Approximate values: calculated results with some random noise added.

Within the approximate HSE06 + SOC approximation, the energy change on segregation from the bulk for Si-site Sn at the junction of amorphous Co₀.₅₀Si₀.₅₀ with Si (sample no. 1, layer 1, site no. 2, local environment: 3 Co, 4 Si) takes the value 0.03 eV.
For a system consisting of Sn for Si in plane 3 (site 2, with 1 Ge and 3 Si as neighbours) at a contact of amorphous Ti0.33(Si,Ge)0.67 on Si0.5Ge0.5, sample 4, the approximate r2SCAN (VASP, relaxed, force limit: 0.01, spin orbit: False) energy change on segregation from the bulk is -0.16 eV.
The approximate r2SCAN (VASP, relaxed, k points: 3) energy change on segregation from the bulk for substitutional B on Si site 1, coordinated by 2 Ti and 4 Si, on the film side of the interface between Si and amorphous Ti₀.₅₀Si₀.₅₀ (wide sample 4) is about -1.07 eV.
The short answer is that the approximate r2SCAN (VASP, relaxed) energy change on segregation from the bulk for Se for Ge in plane 3 (site 3, with 2 Ge and 2 Si as neighbours) at a contact of amorphous Ti0.50(Si,Ge)0.50 on Si0.5Ge0.5, sample 10 is about -1.32 eV.
Approximate r2SCAN (VASP, relaxed) predicts the energy change on segregation from the bulk for P for Si in plane 3 (site 3, with 4 Si as neighbours) at a contact of amorphous Co0.50Si0.50 on Si, sample 2 to be -0.22 eV.
Using approximate r2SCAN (VASP, relaxed), we find that the energy change on segregation from the bulk for Sb for Si in plane 1 (site 1, with 1 Ti, 2 Ge and 2 Si as neighbours) at a contact of amorphous Ti0.50(Si,Ge)0.50 on Si0.5Ge0.5, wide sample 3 is about -0.5 eV.
Question: For substitutional C on Si site 12 (8 Ti and 1 Si neighbors) in the film of the amorphous Ti₀.₅₀Si₀.₅₀/Si contact (sample 18), what is the energy change on segregation from the bulk in approximate HSE06 (VASP, unrelaxed)? Answer: 0.28 eV.
The approximate HSE06 (VASP, unrelaxed, k points: 2) number for the energy change on segregation from the bulk of a-Ti₀.₅₀(Si,Ge)0.50/Si₀.₅Ge₀.₅ contact sample #2 with Si-site Ga (plane 2, site #2, neighbors 1 × Ti, 2 × Ge, 2 × Si) is about -1.0 eV.
The approximate r2SCAN (Ansatz, on VASP's structure) result for the energy change on segregation from the bulk of P in a void of the film (site 3, with 4 Ti and 4 Si as neighbours) at a contact of amorphous Ti0.50Si0.50 on Si, sample 17 is -0.7 eV.
The table lists the approximate HSE06 + SOC energy change on segregation from the bulk for the Sb_Si defect coordinated to 2 Ge and 2 Si at site 1 in plane 3 of Si₀.₅Ge₀.₅/a-Ti₀.₅₀(Si,Ge)0.50 junction sample 1 as about -0.2 eV.
Within approximate r2SCAN (VASP, relaxed), the energy change on segregation from the bulk for sample 1 of the a-Ti₀.₃₃(Si,Ge)0.67/Si₀.₅Ge₀.₅ contact stack with Sb-for-Ge substitution in the amorphous layer (site 7, local environment: 4 Ti, 2 Ge) comes to -1.38 eV.
The approximate r2SCAN (VASP, relaxed, k points: 4, spin orbit: False) result for the energy change on segregation from the bulk of silicon contacted by amorphous Hf₀.₅₀Si₀.₅₀ (sample 2) with P in place of Si at site 1 of plane 5 (4 neighboring Si atoms) is -0.09 eV.
With exchange and correlation described by approximate r2SCAN (VASP, relaxed), the energy change on segregation from the bulk for the B_Si defect coordinated to 3 Ge and 1 Si at site 2 in plane 4 of Si₀.₅Ge₀.₅/a-Ti₀.₃₃(Si,Ge)0.67 junction sample 4 is about -0.35 eV.
Estimated energy change on segregation from the bulk for the B_Si defect coordinated to 2 Ge and 2 Si at site 1 in plane 4 of Si₀.₅Ge₀.₅/a-Ti₀.₅₀(Si,Ge)0.50 junction sample 14 (approximate HSE06 + SOC): -0.5 eV.
